## Cu1 Sb2 U1 (P4/nmm)
ML-PBEsol results
predicted band gap: 0.0 eV

## LaAlO3/PbTiO3 on AgNbO3(001)
an ML model of a dielectric-dependent hybrid+SOC results
remark: this method failed a lab check
electron barrier from the first layer into the second: -1.9 eV